| formula | symmetry | system | functional | remark | result |
|---|---|---|---|---|---|
| manganese iron nickel oxide Mn6Fe22Ni3O44 | No. 10 | - | ML-r²SCAN | - | enthalpy of formation -1.73 eV atom⁻¹ |
| magnesium manganese oxide Mg4MnO5 | No. 71 | (010) slab | ML-RPBE | - | DFT-RPBE adsorption energy E_ads of H 0.92 eV |
| Cd2(TeO4)(OH)2 | No. 146 | - | ML-r²SCAN | - | effective mass of electrons 0.35 mₑ |
| BaCrO3 | C2221 | - | ML-r2SCAN+U | - | effective mass of electrons 12.4 mₑ |
| sodium mercury chloride Na6HgCl8 | No. 12 | - | ML-r²SCAN | - | effective mass of electrons 0.80 mₑ |
| Ba-Au-Bi compound BaAuBi | No. 187 | - | ML-r2SCAN+rVV10 | - | plasma energy 1.28 eV |
| aluminum indium oxide AlInO3 | No. 2 | (001) slab, from the bulk band edges | ML-r2SCAN+U | - | VBM depth below vacuum 7.11 eV |
| Be5I2O12 | No. 146 | - | ML-r²SCAN | - | estimated VBM–CBM gap 2.62 eV |
| MgSeTe (93.75% Te)/InAlSb (56.25% In) heterojunction, coherently strained to (001)-oriented In0.6875Ga0.3125Sb | - | - | ML-HSE06 + spin-orbit coupling | this method failed a lab check | hole barrier from MgSe0.0625Te0.9375 into In0.5625Al0.4375Sb -1.37 eV |
| zirconium | No. 194 | dilute-limit Cr incorporation | ML-r²SCAN | - | ΔH_sol (elemental solute reference) 0.77 eV |
| sodium cadmium gallium telluride NaCd2GaTe4 | No. 31 | (010) slab | ML-RPBE | - | DFT-RPBE adsorption energy E_ads of H 1.42 eV |
| amorphous Al65Sr20Sb15 oxide | - | - | ML-r²SCAN | a learned potential made the glass | estimated E_g (with band tails) 3.55 eV |
| non-crystalline Si-Y-O-N (cation ratio Si:Y = 87:13, N/(N+O) = 0.56) | - | - | ML-r2SCAN+rVV10 | a learned potential made the glass | gravimetric density 3.17 g cm⁻³ |
| ZnSi2GeO6 | No. 58 | - | ML-r²SCAN | - | estimated VBM–CBM gap 3.92 eV |
| Ba-Ag-Sn compound Ba3Ag2Sn7 | No. 40 | - | ML-r²SCAN | - | estimated VBM–CBM gap 0.00 eV |
| non-crystalline Zr-Hf-O-N (cation ratio Zr:Hf = 55:45, N/(N+O) = 0.49) | - | - | ML-r²SCAN | a learned potential made the glass | static relative permittivity ε_r 27.7 |
| Ni14O15 | P-4c2 | at 300 K | ML-r2SCAN+U | - | κ_lat without phonon-isotope scattering 19.1 W m-1 K-1 |
| sodium neodymium tin selenide NaNdSnSe3 | No. 44 | (310) slab | ML-r2SCAN+rVV10 | - | surface energy 0.47 J/m2 |
| barium indium oxide Ba3InO4 | No. 139 | - | ML-r²SCAN | - | enthalpy of formation -2.39 eV atom⁻¹ |
| scandium cobalt phosphide Sc2Co12P7 | No. 174 | - | ML-r²SCAN | - | enthalpy of formation -0.74 eV atom⁻¹ |
| Cu6Pt3In | P21/m | Pt and In on each other's sites, charge: 0 | ML-r²SCAN | - | ΔE for site exchange of a nearby atom pair 0.43 eV |
| MgSSe (68.75% Se)/ZnTe heterojunction, coherently strained to (110)-oriented GaAs | - | - | ML-HSE06 + spin-orbit coupling | this method failed a lab check | hole barrier from MgS0.3125Se0.6875 into ZnTe -2.16 eV |
| non-crystalline Ga–Sb–Te–Se (11 at.% Ga, 10 at.% Sb, 33 at.% Te and 46 at.% Se) | - | - | ML-r2SCAN+D3 | a learned potential made the glass | formation energy E_f -0.14 eV atom⁻¹ |
| yttrium iron germanide YFeGe | No. 62 | (210) slab | ML-r²SCAN | - | E_ad of O using r²SCAN -2.07 eV |